Estimates, from a fitted model

Columns: ML-estimated average atomic volume [Å³]; ML-estimated ΔH_f [eV/atom]; ML-estimated shear modulus [GPa]; ML-estimated modulus of compression [GPa]
ZnHg(SZrN)<sub>4</sub>, 16.76 -1.45 52 128
LiMg<sub>9</sub>V<sub>3</sub>Ni<sub>4</sub>O<sub>21</sub>, 10.37 -2.52 70 139
CePdRh<sub>2</sub>, 16.80 -0.68 60 161
Na<sub>3</sub>LuV<sub>2</sub>O<sub>8</sub>, 13.74 -2.68 33.5 66
Re<sub>0.87</sub>Ru<sub>0.13</sub>, 14.54 -0.08 185 366
Cu<sub>3</sub>Sn<sub>0.9</sub>Ge<sub>0.1</sub> (space group No. 63), 14.03 -0.05 45.1 114
GaAgHg2Te4, 31.5 -0.23 16.2 40.3
KMn(CO<sub>3</sub>)Cl, 16.15 -1.91 20.8 44.3
C8H9ICl2O, 12.78 -0.15 3.95 9.6
Sr<sub>7</sub>H<sub>12</sub>I<sub>2</sub>, 17.81 -0.86 23.8 34.4
TmTi<sub>2</sub>, 21.3 -0.05 33.5 76
H<sub>4</sub>Tl<sub>2</sub>PbGe<sub>3</sub>SF, 18.67 -0.28 11.7 27.0
BeGe3HO8Rb, 13.43 -2.07 33.2 55
P<sub>2</sub>H<sub>18</sub>C<sub>6</sub>IN, 10.96 -0.13 4.62 8.8
Cs2Si2S5, 30.2 -1.27 7.1 14.2
CaMg<sub>2</sub>P<sub>2</sub>O<sub>8</sub>, 12.43 -3.10 39.5 78